Machine-learning estimates, not calculations

ferroelectric orthorhombic HfO2, Sn on the Hf sublattice as a nearest neighbour of the La-on-Hf substitution | ML-predicted HSE06 | complex binding energy with E_F at the conduction band's bottom: -0.05 eV